| Compound | Space group | Case | Method | Remark | Result |
|---|---|---|---|---|---|
| cubic Si18AsPd2Rh7 | Fm-3m, No. 225 | - | ML-DFT-r2SCAN | - | shear elastic modulus 34 GPa |
| monoclinic RhNiY2(20-1) | P21/m, No. 11 | - | ML-DFT-r2SCAN | - | WF 3.1 eV |
| tetragonal MnTa7Se7 | I4/mmm, No. 139 | - | ML-r2SCAN+rVV10 | - | bulk modulus B 59 GPa |
| tetragonal PtVSc(001) | P4/nmm, No. 129 | - | ML-DFT-r2SCAN | - | meta-GGA (r2SCAN) adsorption energy for *N -1.4 eV |
| a-AlSiOxNy (Al:Si = 58:42, O:N = 42:58) | - | - | ML-DFT-r2SCAN | a learned potential made the glass | static relative permittivity 9 |
| monoclinic Fr6ICl5 | C2/m, No. 12 | - | ML-r2SCAN+rVV10 | - | hole effective mass 6 mₑ |
| Pd2InAl | Pbam | (010) surface | ML-DFT-r2SCAN | - | specific surface energy 1.2 J m⁻² |
| trigonal Ta3Sc2N4(20-21) | P-3m1, No. 164 | - | ML-DFT-r2SCAN | - | WF 3.3 eV |